Estimates from a network trained on simulations for known or invented materials.

compound	symmetry	theory	remark	top zone-centre optical mode [cm⁻¹]
Mg4CdSe5	Cmce	ML-DFT (r2SCAN)	without LO-TO splitting	304